Learned estimates of DFT results for possibly hypothetical materials

With ML-r2SCAN, we obtain for As3Se8W (space group Immm, orthorhombic) an unscreened intraband plasma energy of 2.1 eV.